ML-DFT (r2SCAN) gives the Ag–Ir antisite pair in AgIr (No. 186) (charge: 0) a site-exchange energy for two neighboring atoms of 0.50 eV.

ML-DFT (r2SCAN) predicts that the Ba–Pd antisite pair in PdBa2F8 (No. 14) (charge: 0) has a site-exchange energy for two neighboring atoms of 4.42 eV.

ML-DFT (r2SCAN) gives Au and Ge on each other's sites in Sr3Au8Ge3 (Pnnm) (charge: 0) a site-exchange energy for two neighboring atoms of 0.06 eV.

ML-DFT (r2SCAN) gives the Li–Ge antisite pair in BaLi2Ca4Pr2Ge2 (No. 8) (charge: 0) a site-exchange energy for two neighboring atoms of 0.60 eV.